Surrogate-model predictions:

At the ML-DFT-HSE06 level, cubic Ta$_{3}$Mg$_{2}$Nd$_{3}$O$_{14}$ (Fm-3m) shows an electronic permittivity of 4.1.

According to ML-DFT-HSE06, monoclinic Co$_{2}$H$_{28}$C$_{32}$N$_{4}$O$_{13}$ (P2$_{1}$/c) has an electronic permittivity of 2.9.

According to ML-DFT-r2SCAN, Mn1 O4 W1 (Pnna) has an electronic permittivity of 5.4.

At the ML-DFT-HSE06 level, cubic CsBr (Fm-3m) shows an electronic permittivity of 2.5.

At the ML-DFT-r2SCAN level, hexagonal Lu$_{2}$C$_{3}$N$_{6}$ (P6/mmm) shows an electronic permittivity by r2SCAN of 3.6.

At the ML-DFT-r2SCAN level, triclinic Sc$_{3}$AsSe$_{6}$ (P-1) shows an electronic permittivity by r2SCAN of 10.

According to ML-DFT-r2SCAN, triclinic Ge$_{3}$F$_{10}$ (P1) has an electronic permittivity by r2SCAN of 2.4.

According to ML-DFT-r2SCAN, monoclinic In$_{5}$Ta$_{2}$Pa$_{3}$O$_{20}$ (P2/c) has an electronic permittivity by r2SCAN of 4.8.